Surrogate-model predictions

Task: estimate the surrogate r2SCAN+rVV10 result for a CoPt(001)/FeAs<sub>2</sub>(001) stack (remark: this method failed a lab check: work of separation).
Answer: work of separation 3.46 J/m²

Q: What does surrogate r2SCAN+rVV10 give for F-43m BAs(110) on P41212 SiO2(001)?
A: The work of separation is 1.48 J/m².

Q: What does surrogate r2SCAN+rVV10 give for a SiC(110) [F-43m]/Na<sub>2</sub>Te(110) stack?
A: The work of separation is 0.87 J/m².

Task: estimate the surrogate r2SCAN+rVV10 result for a TiTc(100)/V<sub>3</sub>B<sub>2</sub>(110) stack.
Answer: work of separation 6.58 J/m²

Task: estimate the surrogate r2SCAN+rVV10 result for a Hf(0001)/TiSi(001) stack.
Answer: work of separation 3.47 J/m²

Q: What does surrogate r2SCAN+rVV10 give for a Ru(0001)/YCuS<sub>2</sub>(100) stack (remark: this method failed a lab check: work of separation)?
A: The work of separation is 2.13 J/m².

Task: estimate the surrogate r2SCAN+rVV10 result for the Re(0001)/La-terminated La<sub>2</sub>SiO<sub>5</sub>(010) (X1 oxyorthosilicate type) interface (remark: this method failed a lab check: a work of adhesion's change between two substrates).
Answer: work of separation 1.19 J/m²

Task: estimate the surrogate r2SCAN+rVV10 result for Pm-3m CsCl(100) on Fd-3m MgAl2O4(100).
Answer: work of separation 1.07 J/m²

Q: What does surrogate r2SCAN+rVV10 give for a Pt<sub>2</sub>Ge(11-21)/Pt<sub>3</sub>Si(11-1) stack?
A: The work of separation is 2.94 J/m².

Q: What does surrogate r2SCAN+rVV10 give for Pnma PtSi(101) on Pm-3m RuAl(111)?
A: The work of separation is 3.92 J/m².

Task: estimate the surrogate r2SCAN+rVV10 result for a GeSe(100)/NaInS<sub>2</sub>(10-14) stack.
Answer: work of separation 0.34 J/m²

Task: estimate the surrogate r2SCAN+rVV10 result for a CoSi<sub>2</sub>(110)/ScGe(010) stack.
Answer: work of separation 2.42 J/m²

Task: estimate the surrogate r2SCAN+rVV10 result for P4/mmm FePt(001) on F-43m ZnSe(100) (remark: this method failed a lab check: work of separation).
Answer: work of separation 1.86 J/m²

Q: What does surrogate r2SCAN+rVV10 give for a ScAl<sub>3</sub>(100)/CuAl(11-2) stack?
A: The work of separation is 2.7 J/m².

Task: estimate the surrogate r2SCAN+rVV10 result for a Nb(100)/K<sub>2</sub>S<sub>3</sub>(010) stack (remark: this method failed a lab check: work of separation).
Answer: work of separation 3.7 J/m²

Q: What does surrogate r2SCAN+rVV10 give for a CoAl(100)/ScSb(100) stack?
A: The work of separation is 3.33 J/m².

Task: estimate the surrogate r2SCAN+rVV10 result for a ScSi(111)/Ta<sub>2</sub>Ni(110) stack.
Answer: work of separation 3.84 J/m²

Task: estimate the surrogate r2SCAN+rVV10 result for an YbSi<sub>2</sub>(11-21)/tetragonal HfO<sub>2</sub>(001) stack (remark: this method failed a lab check: work of separation).
Answer: work of separation 1.13 J/m²

Task: estimate the surrogate r2SCAN+rVV10 result for a SiO<sub>2</sub>(110) [I-42d]/LuTaO<sub>4</sub>(010) stack.
Answer: work of separation 2.2 J/m²

Task: estimate the surrogate r2SCAN+rVV10 result for the Pt(001)/Mo<sub>2</sub>C(110) (ζ-Fe2N type) interface (remark: this method has passed no lab check, and failed one on pairs that react).
Answer: work of separation 4.69 J/m²

Task: estimate the surrogate r2SCAN+rVV10 result for a TiB(001)/BaZrO<sub>3</sub>(100) stack (remark: this method failed a lab check: work of separation).
Answer: work of separation 3.29 J/m²

Task: estimate the surrogate r2SCAN+rVV10 result for a HfSi(001)/SrZnO<sub>2</sub>(101) stack (remark: this method failed a lab check: work of separation).
Answer: work of separation 1.57 J/m²

Q: What does surrogate r2SCAN+rVV10 give for a NdHg(110)/LaCuO<sub>3</sub>(10-14) stack?
A: The work of separation is 4.56 J/m².

Task: estimate the surrogate r2SCAN+rVV10 result for a MoP(10-11)/CuScO<sub>2</sub>(10-10) stack (remark: this method failed a lab check: work of separation).
Answer: work of separation 1.16 J/m²